C (space group Pnnm), O on C's site by ML-HSE06 (remark: further charges may be stable) → transition level ε(+/0) measured from the VBM 1.73 eV
tungsten molybdenum selenide (WMoSe4) (space group P-6m2, no. 187), Sn_W by ML-r²SCAN+rVV10 with HSE06 band edges (remark: further charges may be stable) → transition level ε(+/0) measured from the VBM 0.17 eV
strontium tantalum fluoride (SrTaF7) (space group P2_1/m, no. 11), O_F by ML-HSE06 (remark: further charges may be stable) → transition level ε(+/0) measured from the VBM 1.74 eV
BeIn2Ga4Sb4Te6 (space group R3m, no. 160), Si_Ga by ML-r²SCAN+rVV10 with HSE06 band edges (remark: further charges may be stable) → transition level ε(+/0) measured from the VBM 0.89 eV
BaSrCaWO6 (space group P222, no. 16), O_i by ML-HSE06 (remark: further charges may be stable) → transition level ε(+/0) measured from the VBM 1.23 eV
calcium lutetium sulfide (CaLu2S4) (space group Pnma, no. 62), La_Ca by ML-HSE06 (remark: further charges may be stable) → transition level ε(+/0) measured from the VBM 2.49 eV
indium gallium oxide (In3Ga4O10) (space group P-1, no. 2), O_i by ML-r²SCAN with HSE06 band edges (remark: further charges may be stable) → transition level ε(+/0) measured from the VBM 0.65 eV
Ca6YRh(BO3)6 (space group R-3), F on O's site by ML-HSE06 (remark: further charges may be stable) → transition level ε(+/0) measured from the VBM 3.10 eV
Ga2TeS2 (space group Cc), S on Ga's site by ML-r²SCAN+rVV10 with HSE06 band edges (remark: further charges may be stable) → transition level ε(+/0) measured from the VBM 0.73 eV
rhombohedral PrOF, V_Pr by ML-r²SCAN with HSE06 band edges (remark: further charges may be stable; 4f levels left out) → transition level ε(+/0) measured from the VBM 1.66 eV
In2GeS4 (space group Pnma), Sb on Ge's site by ML-DD-RSH-CAM (remark: further charges may be stable) → transition level ε(+/0) measured from the VBM 1.45 eV
Zn3BeO4 (space group Pmn21), Al on Be's site by ML-r²SCAN with HSE06 band edges (remark: further charges may be stable) → transition level ε(+/0) measured from the VBM 3.46 eV
magnesium tin sulfide (Mg2SnS4) (space group Cmmm, no. 65), Sc_Mg by ML-HSE06 (remark: further charges may be stable) → transition level ε(+/0) measured from the VBM 2.22 eV
Rb6TlInGaP5 (space group I-42d), P on Ga's site by ML-r²SCAN with HSE06 band edges (remark: further charges may be stable) → transition level ε(+/0) measured from the VBM 0.76 eV
MgSiAsP (space group Cc, no. 9), Al_Mg by ML-HSE06 (remark: further charges may be stable) → transition level ε(+/0) measured from the VBM 1.84 eV
tin oxide (SnO2) (space group Pbcn, no. 60), Nb_Sn by ML-HSE06 (remark: further charges may be stable) → transition level ε(+/0) measured from the VBM 3.08 eV
lithium terbium telluride (Li3TbTe3) (space group R-3, no. 148), Te_Tb by ML-DD-RSH-CAM (remark: further charges may be stable; 4f levels left out) → transition level ε(+/0) measured from the VBM 0.96 eV
MgSnO3 (space group R3c), interstitial H by ML-DD-RSH-CAM (remark: further charges may be stable) → transition level ε(+/0) measured from the VBM 5.46 eV
HgCd2SeS2 (space group Cmc2_1, no. 36), La_Hg by ML-r²SCAN+rVV10 with HSE06 band edges (remark: further charges may be stable) → transition level ε(+/0) measured from the VBM 1.37 eV
palladium fluoride (PdF4) (space group Fdd2, no. 43), Se_F by ML-r²SCAN with HSE06 band edges (remark: further charges may be stable) → transition level ε(+/0) measured from the VBM 1.33 eV
magnesium zinc tin arsenide (MgZnSn2As4) (space group I-4, no. 82), Nb_Sn by ML-HSE06 (remark: further charges may be stable) → transition level ε(+/0) measured from the VBM 0.36 eV
beta-Li3AsO4, V_O by ML-DD-RSH-CAM (remark: further charges may be stable) → transition level ε(+/0) measured from the VBM 3.90 eV
MgCd3O4 (space group P-43m), Al on Mg's site by ML-r²SCAN with HSE06 band edges (remark: further charges may be stable) → transition level ε(+/0) measured from the VBM 1.82 eV
Tl3(CO3)F (space group R-3c, no. 167), Tl_i by ML-r²SCAN with HSE06 band edges (remark: further charges may be stable) → transition level ε(+/0) measured from the VBM 2.83 eV
tetragonal LuAsSe4 (space group #141), As-on-Lu antisite by ML-HSE06 (remark: further charges may be stable) → transition level ε(+/0) measured from the VBM 0.18 eV
BiMgVO5 (space group P21/c), Cr on Mg's site by ML-r²SCAN with HSE06 band edges (remark: further charges may be stable) → transition level ε(+/0) measured from the VBM 3.60 eV
In4AsP3 (space group P-43m, no. 215), S_P by ML-r²SCAN+rVV10 with HSE06 band edges (remark: further charges may be stable) → transition level ε(+/0) measured from the VBM 1.13 eV
SrZn(CO3)2 (space group Pmc2_1, no. 26), Sr_i by ML-r²SCAN with HSE06 band edges (remark: further charges may be stable) → transition level ε(+/0) measured from the VBM 4.32 eV
B4AsN3 (space group P-43m), interstitial N by ML-r²SCAN with HSE06 band edges (remark: further charges may be stable) → transition level ε(+/0) measured from the VBM 0.68 eV
strontium zinc arsenide (Sr2Zn2As3) (space group C2/m, no. 12), Se_As by ML-HSE06 (remark: further charges may be stable) → transition level ε(+/0) measured from the VBM 0.62 eV
K6Si2O7 (space group P2_1/c, no. 14), I_O by ML-DD-RSH-CAM (remark: further charges may be stable) → transition level ε(+/0) measured from the VBM 6.08 eV
FrAgAu2S2 (space group C2/m), S on Fr's site by ML-DD-RSH-CAM (remark: further charges may be stable) → transition level ε(+/0) measured from the VBM 0.39 eV